| Crystal | Symmetry | System | Method | Remark | E_f(q = -1, EF = E_VBM) [eV] |
|---|---|---|---|---|---|
| TeS2 | C2/c | Br on Te's site, in the growth that favours it most | ML-r2SCAN+rVV10 with HSE06 band edges | further charges may be stable | 2.2 |
| Tl₂Pb₂Se₃ | #12 | F_Pb center, at the chemical potential limit most favorable to the defect | ML-r2SCAN+rVV10 with HSE06 band edges | further charges may be stable | 0.8 |
| CaSr(CO₃)₂ | #148 | Pb_O center, at the chemical potential limit most favorable to the defect | ML-r2SCAN with HSE06 band edges | further charges may be stable | 9.1 |
| BaLaAuSeS2 | Cmcm | interstitial H, in the growth that favours it most | ML-r2SCAN+rVV10 with HSE06 band edges | further charges may be stable | 3.4 |
| SrPb₂P₂ | #166 | Ga_Pb center, at the chemical potential limit most favorable to the defect | ML-r2SCAN with HSE06 band edges | further charges may be stable | 1.2 |
| ordered CaTe₀.₅Se₀.₅ | #227 | Caᵢ center, at the chemical potential limit most favorable to the defect | ML-r2SCAN+rVV10 with HSE06 band edges | further charges may be stable | 6.5 |
| Cd3(AsO4)2 | P21/c | N on O's site, in the growth that favours it most | ML-r2SCAN with HSE06 band edges | further charges may be stable | 5.7 |
| Ba₂InGaO₅ | #74 | Sn_In center, at the chemical potential limit most favorable to the defect | ML-r2SCAN with HSE06 band edges | further charges may be stable | 4.1 |
| Na₆CdCl₈ | #225 | Hᵢ center, at the chemical potential limit most favorable to the defect | ML-r2SCAN with HSE06 band edges | further charges may be stable | 6.4 |
| Cu₂Al₂Se₃S | #5 | Fe_Al center, at the chemical potential limit most favorable to the defect | ML-r2SCAN with HSE06 band edges | further charges may be stable | 1.4 |
| CuInZrSe₃ | #63 | Al_Zr center, at the chemical potential limit most favorable to the defect | ML-r2SCAN with HSE06 band edges | further charges may be stable | 1.3 |
| In2TeSe2 | Immm | Ge on Te's site, in the growth that favours it most | ML-r2SCAN+rVV10 with HSE06 band edges | further charges may be stable | 2.4 |
| In6O7 | P21/m | N on O's site, in the growth that favours it most | ML-r2SCAN+rVV10 with HSE06 band edges | further charges may be stable | 2.8 |
| Mg2SiS4 | Pnma | Cr on Mg's site, in the growth that favours it most | ML-r2SCAN with HSE06 band edges | further charges may be stable | 3.9 |
| Ba₃La₃P₅ | #167 | Ge_La center, at the chemical potential limit most favorable to the defect | ML-r2SCAN+rVV10 with HSE06 band edges | further charges may be stable | 2.3 |
| langasite-type Ca₃Al₃NbSi₂O₁₄ | - | Mg_Al center, at the chemical potential limit most favorable to the defect | ML-r2SCAN with HSE06 band edges | further charges may be stable | 3.4 |
| Cu₂MoS₄ (copper(I) tetrathiomolybdate) | #111 | vanadium substitutional on Mo, at the chemical potential limit most favorable to the defect | ML-r2SCAN+rVV10 with HSE06 band edges | further charges may be stable | 1.3 |
| AlCl₃ (aluminum chloride) | #63 | Si_Al center, at the chemical potential limit most favorable to the defect | ML-r2SCAN with HSE06 band edges | further charges may be stable | 6.4 |
| MgHgZn₂S₄ | #121 | vanadium substitutional on Mg, at the chemical potential limit most favorable to the defect | ML-r2SCAN with HSE06 band edges | further charges may be stable | 4.5 |
| ordered MgTe₀.₅Se₀.₅ | #122 | Te_Mg center, at the chemical potential limit most favorable to the defect | ML-r2SCAN+rVV10 with HSE06 band edges | further charges may be stable | 4.1 |
| La₃Au₃Bi₄ | #220 | Fe_Bi center, at the chemical potential limit most favorable to the defect | ML-r2SCAN+rVV10 with HSE06 band edges | further charges may be stable | 2.5 |
| ordered Hg₀.₅Zn₀.₅S | #31 | Hᵢ center, at the chemical potential limit most favorable to the defect | ML-r2SCAN with HSE06 band edges | further charges may be stable | 3.4 |
| SrNaSeH | #129 | Hᵢ center, at the chemical potential limit most favorable to the defect | ML-r2SCAN with HSE06 band edges | further charges may be stable | 3.7 |
| ZnCdSe2 | I-42d | Zn vacancy, in the growth that favours it most | ML-r2SCAN with HSE06 band edges | further charges may be stable | 2.5 |